Estimated by a model fitted to DFT

According to ML-r2SCAN+rVV10, Fm-3m Cu(111) on I4/mmm SnF4(001) (remark: this method failed a lab check: work of separation) has a work of separation of 0.51 J/m².

At the ML-r2SCAN+rVV10 level, P42/mnm CrO2(101) on F-43m SiC(110) (remark: this method failed a lab check: work of separation) shows a work of separation of 3.87 J/m².

According to ML-r2SCAN+rVV10, a tetragonal Zr2Ni(101)/cubic LaSe(100) junction has a work of separation of 1.83 J/m².

According to ML-r2SCAN+rVV10, I4/mmm In(101) on Pm-3m NbRh3(110) has a work of separation of 3.87 J/m².